Values estimated by a neural network (not calculations):

Formula & Space group & Method & Universal anisotropy index \\
\hline
Au$_6$CrIn$_2$ & R$\bar{3}$m, No. 166 & ML-DFT (r2SCAN) & 1.24 \\
AgPdSSe$_3$SnSr & R$\bar{3}$m, No. 166 & ML-r2SCAN+rVV10 & 1.09 \\
MgO$_4$P$_2$ & Fd$\bar{3}$m, No. 227 & ML-DFT (r2SCAN) & 1.06 \\
Ga$_3$RhSc$_3$V$_2$ & P$\bar{6}$2m, No. 189 & ML-DFT (r2SCAN) & 0.51 \\
Ba4La3Ag6SnBi11 & P-4m2 & ML-r2SCAN+rVV10 & 0.255 \\
C$_2$CrSe$_6$Zn & R$\bar{3}$, No. 148 & ML-r2SCAN+U & 2.64 \\
GaPd$_8$Sn$_2$ & P4/mmm, No. 123 & ML-DFT (r2SCAN) & 1.02 \\
Rh$_3$SrY$_2$ & P4/mmm, No. 123 & ML-DFT (r2SCAN) & 0.097 \\